Machine-learning estimates, not calculations

cubic LuS(100) deposited on tetragonal CdZnTe2(100) [zincblende (110)] was studied in ML-predicted r2SCAN+rVV10 (remark: this method failed a lab check: work of separation), where its interface separation energy equals 0.68 J/m². tetragonal ZrAl3(101) deposited on cubic HfO2(110) was studied in ML-predicted r2SCAN+rVV10 (remark: this method failed a lab check: work of separation), where its interface separation energy equals 1.58 J/m². Within ML-predicted r2SCAN+rVV10, Ga(010) on C(110) (diamond structure) (remark: this method failed its lab check) is found to have a work of interfacial separation per unit area of 3.19 J/m². R-3m PtCoO2(0001) on I4/mmm NbGa3(101) was studied in ML-predicted r2SCAN+rVV10, where its interface separation energy equals 5.29 J/m².